Machine-learned estimates follow: all values approximate what the named method would give, and none is a calculation or measurement. Some random noise has been added.

According to surrogate HSE06, the binding energy of the added interstitial for O at an interstitial site bound to a vacancy with two Al on neighbouring lattice sites in Ge (Fd-3m) (remark: all defects neutral) equals about 3.6 eV.
We report the surrogate HSE06 defect-pair binding energy for the first-neighbour pair formed by a single Cl atom replacing Se and the Sc_Mo substitutional defect in monolayer MoSe2 (remark: all defects neutral) as 2.1 eV.
For Se occupying one Si site placed at the Bi-on-Si(001) interface (remark: an idealized interface), surrogate r2SCAN gives the best-site segregation energy (interface minus semiconductor interior) as -1.9 eV.
For reference, the surrogate r2SCAN impurity-modified work of separation for Sr(001) on Ti-ended Ti5Si3(0001) (Mn5Si3 structure) with a sheet density of 5.6e14 O atoms per cm² between them (remark: not checked against measurements) is about 1.4 J/m².
Here the interstitial detachment energy (cost of moving the added interstitial far from the cluster, all species neutral) for the Nb interstitial held at the dopant-decorated vacancy Al4V in Ge is given by surrogate HSE06 as about 2.3 eV.
